Zn4Tl2As3I5 (space group Pmm2), (010) slab
functional: ML-r2SCAN meta-GGA
ionization potential: 5.35 eV

BeAl3P3Te (space group Pmn21), (110) slab
functional: ML-r2SCAN meta-GGA
ionization potential: 5.77 eV